Output of a DFT surrogate for materials that may not exist (not simulated directly):

Li12FeMo3O13 (C2/m), neutral Li vacancy, Li-rich by ML-r2SCAN → defect formation enthalpy ΔH_f 1.68 eV
GaN channel with a Zr0.9P0.1O2.05 dielectric by ML-r2SCAN with hybrid band edges (remark: a learned potential made the glass; this method failed a lab check) → electron injection barrier 1.60 eV